MgTiO3 (Pm-3m) by ML-DFT-r2SCAN -> electronic permittivity 5.68
CaGeOS2 (P212121) by ML-DFT-r2SCAN -> electronic permittivity 4.18
Sr6AlTlCu2Os2O14 (P21) by ML-DFT-HSE06 -> electronic permittivity 4.49
Cu2Sn3O8 (Pmn21) by ML-HSE06, on the structure from r2SCAN+U -> electronic permittivity 4.09
VZnHg6Pd3O15 (R3) by ML-PBEsol+U -> electronic permittivity 10.1
Ag2MoSeO6 (R3) by ML-r2SCAN+U and HSE06 -> electronic permittivity 4.98
Zn3TeS2 (Cc) by ML-r2SCANh -> electronic permittivity 6.03
K2Zn(SeO4)2·2H2O (P-1) by ML-DFT-HSE06 -> electronic permittivity 2.52
CaAgPaS4 (Imma) by ML-HSEsol -> electronic permittivity 5.65
YMg3AsP2 (P21) by ML-DFT-r2SCAN -> electronic permittivity 8.8
SrInGaAs2 (P63mc) by ML-DFT-r2SCAN -> electronic permittivity by r2SCAN 12.2
BaSr8In2Co13O34 (I-4) by ML-DFT-r2SCAN -> electronic permittivity 6.38
6H-Ba3LuRu2O9 by ML-DFT-HSE06 -> electronic permittivity 5.64
Zn5Sn3(CN2)2N6 (R-3m) by ML-DFT-r2SCAN -> electronic permittivity 6.02
Cu3Al4O9 (R3m) by ML-DFT-r2SCAN -> electronic permittivity by r2SCAN 4.51
BiNdO3 (P21/c) by ML-DFT-HSE06 -> electronic permittivity 4.61